Surrogate-model predictions

1. I4/mmm Ba3In2O6(001) on I-42m Cu2ZnSiTe4(001): ML-r2SCAN+rVV10 W_sep 0.75 J/m^2
2. CuNbO₃(110)/BiPO₄(101̄0) interface: ML-r2SCAN+rVV10 W_sep 1.17 J/m^2
3. TiN(001)/YB₂(101̄1) (aluminium diboride type) stack: ML-r2SCAN+rVV10 (remark: this method has passed no lab check, and failed one on pairs that react) W_sep 2.04 J/m^2
4. P-6m2 ZrTe(10-10) on Fddd TiSi2(111): ML-r2SCAN+rVV10 W_sep 0.65 J/m^2
5. NiCl₂(0001)/PbClF(001) interface: ML-r2SCAN+rVV10 W_sep 0.22 J/m^2
6. P4/mmm MnPt(101) on P4/mmm CoPt(100): ML-r2SCAN+rVV10 W_sep 3.97 J/m^2
7. ZnSe(100)/cubic SrZrO₃(100) interface: ML-r2SCAN+rVV10 W_sep 1.18 J/m^2
8. V₅Si₃(100)/RuSi(100) interface: ML-r2SCAN+rVV10 (remark: this method failed a lab check: work of separation) W_sep 5.12 J/m^2
9. bcc W(110)/TlInSe₂(110) interface: ML-r2SCAN+rVV10 (remark: this method failed a lab check: work of separation) W_sep 2.16 J/m^2
10. LaSn₃(100)/YCu₅(101̄0) interface: ML-r2SCAN+rVV10 W_sep 2.34 J/m^2
11. PdTe₂(0001)/Ag₃Sn(100) interface: ML-r2SCAN+rVV10 W_sep 1.01 J/m^2
12. Ni₃Sn₄(001)/LaCuO₂(112̄0) interface: ML-r2SCAN+rVV10 (remark: this method failed a lab check: work of separation) W_sep 0.89 J/m^2
13. ScPd₃(110)/Cu(111) interface: ML-r2SCAN+rVV10 W_sep 3.23 J/m^2
14. rhombohedral GeTe(112̄0)/BaZrN₂(001) interface: ML-r2SCAN+rVV10 W_sep 0.62 J/m^2
15. CuPd(110)/SiO₂(101) (α-cristobalite structure) stack: ML-r2SCAN+rVV10 (remark: this method failed a lab check: a work of adhesion's change between two substrates) W_sep 0.35 J/m^2
16. LaMg(100)/Cs₂Se₃(010) interface: ML-r2SCAN+rVV10 (remark: this method failed a lab check: work of separation) W_sep 2.07 J/m^2
17. PbSb₂O₆(101̄2)/CaHCl(001) interface: ML-r2SCAN+rVV10 W_sep 0.65 J/m^2
18. Ce(111) on RhSi(110) (FeSi structure): ML-r2SCAN+rVV10 (remark: this method has passed no lab check, and failed one on pairs that react) W_sep 3.15 J/m^2
19. Pm-3m MgAg(100) on I4/mcm KInTe2(211): ML-r2SCAN+rVV10 (remark: this method failed a lab check: work of separation) W_sep 0.84 J/m^2
20. Ti(0001)/InGaSb₂(100) [zincblende (110)] interface: ML-r2SCAN+rVV10 (remark: this method failed a lab check: work of separation) W_sep 2.41 J/m^2
21. Mo₃Al₂C(100)/LaOBr(001) interface: ML-r2SCAN+rVV10 (remark: this method failed a lab check: work of separation) W_sep 0.49 J/m^2
22. Co₂AlSi₂(0001)/NbIr(110) interface: ML-r2SCAN+rVV10 W_sep 4.24 J/m^2
23. MgAl₂C₂(0001)/RbDyO₂(0001) interface: ML-r2SCAN+rVV10 W_sep 0.22 J/m^2
24. Tl₂O(0001)/Mg₂Si(111) interface: ML-r2SCAN+rVV10 W_sep 0.52 J/m^2
25. Mg(101̄1)/NdPt₂(100) interface: ML-r2SCAN+rVV10 W_sep 2.53 J/m^2
26. Nd₂O₃(0001)/InGaO₃(0001) interface: ML-r2SCAN+rVV10 W_sep 1.36 J/m^2
27. Ta₂B(001)/FeAs₂(101) interface: ML-r2SCAN+rVV10 (remark: this method failed a lab check: work of separation) W_sep 4.42 J/m^2
28. LaZn₅(112̄1)/OsSb₂(010) interface: ML-r2SCAN+rVV10 (remark: this method failed a lab check: work of separation) W_sep 1.78 J/m^2
29. SrNb₄O₆(001)/hexagonal C(0001) interface: ML-r2SCAN+rVV10 W_sep 0.91 J/m^2
30. Co₂FeAl(110)/Zr₃Si(110) interface: ML-r2SCAN+rVV10 W_sep 3.74 J/m^2
31. ZrGe(001)/Dy₂O₂Te(102) interface: ML-r2SCAN+rVV10 (remark: this method failed a lab check: work of separation) W_sep 1.44 J/m^2
32. MgAg(100)/HfC(100) interface: ML-r2SCAN+rVV10 W_sep 2.59 J/m^2